crystal  symmetry  theory  result
TlYO3  Pnma  ML-HSE06, on the structure from r2SCAN  ε∞ (HSE06) 4.75
YVO4  C2/m  ML-DFT-r2SCAN  high-frequency dielectric constant 3.79
Co2Cr4O9  C2  ML-r2SCAN+U and HSE06  high-frequency dielectric constant 5.52
AlIn3Sn2Se2  I-42d  ML-DFT-r2SCAN  ε∞ (r2SCAN) 14.1